Estimates from a network trained on simulations for real and hypothetical materials

[ML-r2SCAN+rVV10] Ac6MgCuSn3 (Fd-3m): predicted band gap = 0.0 eV
[ML-r2SCAN] Ba₇Ir₁₂N₁₂ (R-3m), interchange of one N atom and one Ir atom, charge: 0: energy to exchange two nearby atoms = 3.0 eV
[ML-r2SCAN with HSE06's shift] amorphous Hf39La38Nb23 oxide (remark: a learned potential made the glass; this method failed a lab check): predicted Tauc gap = 4.6 eV
[ML-r2SCAN+rVV10] In₅Si₂₃As₃₈S₃₄ glass (at.%) (remark: a learned potential made the glass): formation energy = -0.3 eV/atom
[ML-r2SCAN] Ta₃Bi₄ (C2/m), neutral Bi vacancy defect (v_Bi), Bi-rich conditions: formation energy = 1.9 eV
[ML-r2SCAN+rVV10] monolayer α-In2Se3 (tetrahedral In down) on Ti2CCl2: unrelaxed work of separation = 0.2 J/m²
[ML-r2SCAN+rVV10] Ge₈₄H₁₆ glass (2.649 g/cc) (remark: a learned potential made the glass): Young's modulus = 119 GPa
[ML-r2SCAN] crystalline Ta3Zr on amorphous Al2O3 (remark: a learned potential made the glass; this method failed a lab check): effective work function = 3.8 eV
[ML-r2SCAN] amorphous SiO2/HfO2 with an oxide layer of 75% Gd and 25% Na (remark: a learned potential made the glass; this method failed a lab check; the HfO2 is largely crystalline): threshold shift = -0.85 V
[ML-r2SCAN with hybrid band edges] amorphous Si0.7Pb0.3O2 on monolayer WS2 (remark: a learned potential made the glass; this method failed a lab check): electron barrier = 1.5 eV
[ML-r2SCAN+rVV10] monolayer PdSe₂ in contact with Pd(100): unrelaxed work of separation = 1.9 J/m²
[ML-r2SCAN] CaCo₂O₃ (Cmcm): electronic permittivity by r2SCAN = 5.1
[ML-r2SCAN] Li₄UO₅ (I4/m), (100)-oriented surface: surface energy = 0.7 J/m2
[ML-r2SCAN+U] Nd₈NiGa₇O₂₄ (P-1): formation energy = -2.9 eV/atom
[ML-r2SCAN] Ca₃MgNi₂ (C2/m), (31-1)-oriented surface: work function = 2.9 eV
[ML-r2SCAN+rVV10] Ru(0001) on LiYF4(112) (scheelite structure) (remark: this method failed a lab check): work of separation = 0.6 J/m²